Neural-network predictions for possibly hypothetical materials

At the ML-r²SCAN+rVV10 with HSE06 band edges level, Gd3Ga5O12(110) deposited on CuAlTe2(110) (remark: 4f levels left out) shows a VBO (Gd3Ga5O12 relative to CuAlTe2) of -3.2 eV.

At the ML-r²SCAN+U level, a neutral Zn vacancy in AgZnF3 (Pm-3m) (Zn-rich) shows a ΔEf of 6.7 eV.

At the ML-r²SCAN with HSE06 band edges level, a Ge vacancy defect in ordered Cd0.5Mg0.5GeO3 (C2/c, monoclinic) (remark: further charges may be stable) shows a transition level ε(1+/0) measured from the VBM of 1.2 eV.

At the ML-HSE06 level, Sr3Sn2O7 (Cmc21) shows a predicted E_gap of 4.1 eV.

According to ML-r²SCAN+rVV10, the (10-1) surface of MgLaBi2 (Pm) has a surface energy σ of 0.7 J m-2.

At the ML-r²SCAN+rVV10 level, a (0001)-oriented LiSiIO6 surface (P312, trigonal) shows a VBM depth below vacuum of 7.5 eV.

According to ML-r²SCAN with HSE06 band edges, a substitutional Si impurity at the Al site in LaAl(BO3)2 (C2/c, monoclinic) (Δμ at the growth limit of lowest defect ΔHf) (remark: further charges may be stable) has a formation energy ΔEf with the Fermi level at the center of the bandgap of 0.7 eV.

According to ML-r2SCAN, melt-quenched amorphous La24.7Si13.1Y2O48.2N12 (remark: a learned potential made the glass) has a predicted gap with tail states of 3.2 eV.

At the ML-r2SCAN level, CaTi4O9 (P4/n, tetragonal) shows a static εr of 12.

According to ML-r²SCAN+rVV10 with HSE06 band edges, Co(0001) on SiO2(100) (rutile structure) has an electron barrier height of 3.0 eV.

At the ML-r2SCAN level, La9YTi3In3 (Cmc21) shows an E_form of -0.2 eV atom⁻¹.

At the ML-HSE06 with spin–orbit coupling level, InAs/In0.9375Ga0.0625P on InAs(110) (remark: this method failed a lab check) shows a CBO (In0.9375Ga0.0625P relative to InAs) of 0.3 eV.